A fitted model's guesses (not simulated directly).

ML-HSE run on Na9ZrAl2P3S3O14 (space group P-1) finished: ε_inf = 2.68
ML-r²SCAN run on a-SiO2/largely disordered AgRe interface (remark: a learned potential made the glass; this method failed a lab check) finished: effective work function = 3.93 eV
ML-HSE run on silver yttrium tungsten oxide AgYW2O8 (space group P2/c), Cl substitutional on O (Cl_{O}) (remark: further charges may be stable) finished: donor level (+1/0) above E_v = 2.53 eV
ML-DFT-LDA run on ScTi2Zn9 intermetallic (space group R-3m) finished: heat of formation = -0.26 eV/atom
an ML model of the study of adsorption in HSE06+D4 (starting from r2SCAN's structures) run on ordered GaSb0.5P0.5(112) surface (space group P-4m2) finished: ΔE_ads of H (HSE06-D4) = 0.26 eV
ML-r2SCAN+rVV10 with HSE06 band edges run on rubidium telluride Rb2Te3 (space group Pnma), H interstitial (H_{i}) (remark: further charges may be stable) finished: acceptor ionization energy (0/-1) = 0.82 eV
ML-r2SCANh run on Sc2In3Cu9TeO15 (space group P2_1) (remark: without LO-TO splitting) finished: maximum zone-center phonon frequency (no LO-TO splitting) = 677 cm^-1
ML-HSE06 with spin–orbit coupling run on interface of Ga0.75In0.25As with Ge0.3125Si0.6875, (110) orientation, at the in-plane lattice constant of Ge (remark: this method failed a lab check) finished: valence-band offset (In0.25Ga0.75As minus Si0.6875Ge0.3125) = 0.03 eV
ML-r2SCAN+U run on NaMgMn2(HPO4)2(PO4) (space group C2/c) finished: rigidity modulus = 48.8 GPa
ML-HSE run on Sr6CaHf(BO3)6 (space group R-3), Rh substitutional on Sr (Rh_{Sr}) (remark: further charges may be stable) finished: acceptor ionization energy (0/-1) = 3.88 eV
ML-GGA-PBEsol run on calcium indium nitride Ca2InN (space group Cmcm), neutral In vacancy (V_{In}), In-rich finished: defect formation enthalpy ΔH_f = 1.11 eV
ML-r2SCAN+rVV10 run on Ba6SbP3 (space group P21/m) (remark: without LO-TO splitting) finished: maximum zone-center phonon frequency (no LO-TO splitting) = 240 cm^-1